Machine-learning estimates, not calculations

Formula  Method  Remark  Work of separation [J m⁻²]
Fm-3m ThSe(100) on a P-42₁m BaS₃(100) substrate  estimated r2SCAN+rVV10  this method failed a lab check: work of separation  2
Pmmn Ag₃Sn(001) on an I-42d ZnSnSb₂(110) substrate  estimated r2SCAN+rVV10  this method failed a lab check: work of separation  0.9
P4/mbm Mo₃B₂(100) on an I4₁/amd ZrSiO₄(110) substrate  estimated r2SCAN+rVV10  this method failed a lab check: work of separation  1.4
Pm-3m ThRh3(100) on F-43m InP(100)  estimated r2SCAN+rVV10  this method failed a lab check: work of separation  4.9
Fm-3m Pt(100) on P4/nmm InBi(102)  estimated r2SCAN+rVV10  -  2.8
P63/mmc Na3Sb(10-10) on R3m MoS2(0001)  estimated r2SCAN+rVV10  -  0.3
P6₃/mmc CrSb(10-10) on a P4/mcc NbTe₄(100) substrate  estimated r2SCAN+rVV10  -  0.5
interface between Cu₃Au(111) and SnO2-ended BaSnO₃(001)  estimated r2SCAN+rVV10  this method failed a lab check: a work of adhesion's change between two substrates  1.4
R-3m RbDyO2(0001) on P63mc AlN(0001)A  estimated r2SCAN+rVV10  -  0.7
interface between Cu(111) and TiSi(001)  estimated r2SCAN+rVV10  this method has passed no lab check, and failed one on pairs that react  2.9
I4/mcm Nb₅Si₃(100) on a Fm-3m RbBr(100) substrate  estimated r2SCAN+rVV10  this method failed a lab check: work of separation  0.6
P6₃mc BeO(11-20) on a F-43m Li₂AgSb(110) substrate  estimated r2SCAN+rVV10  -  0.6
Cmcm ZrSi₂(021) on a P-4m2 AlInP₂(112) [zincblende (110)] substrate  estimated r2SCAN+rVV10  this method failed a lab check: work of separation  1.4
P6/mmm MgB₂(10-11) on a Pnma CaH₂(001) substrate  estimated r2SCAN+rVV10  this method failed a lab check: work of separation  1.3
P6₃mc MoN(10-11) on an Im-3m Fe(100) substrate  estimated r2SCAN+rVV10  -  3.8
interface between Sb(0001) and α-cristobalite-type SiO₂(001)  estimated r2SCAN+rVV10  this method failed a lab check: a work of adhesion's change between two substrates  0.8
P6/mmm CoSn(10-10) on an I4/mmm CaO₂(001) substrate  estimated r2SCAN+rVV10  this method failed a lab check: work of separation  2.6
I4/mmm TiH2(101) on Fm-3m ScAs(100)  estimated r2SCAN+rVV10  -  1.5
P-31m Ta₂N(10-10) on a P-43m Cu₃NbS₄(110) substrate  estimated r2SCAN+rVV10  this method failed a lab check: work of separation  1.8
Pm-3m LaAlO₃(110) on a C2/c BiO₂(100) substrate  estimated r2SCAN+rVV10  -  1.1
P4/mmm MnPt(001) on a Pnma CoB(210) substrate  estimated r2SCAN+rVV10  -  4.1
Pm-3m FeNi₃(110) on a Pnma LaYO₃(100) substrate  estimated r2SCAN+rVV10  this method failed a lab check: work of separation  2.2
P4/mmm TiAlN2(110) [rock salt (100)] on Fm-3m Pt(100)  estimated r2SCAN+rVV10  -  3.3
F-43m NiMnSb(111) on a Pm-3n Nb₃Te(111) substrate  estimated r2SCAN+rVV10  -  3.6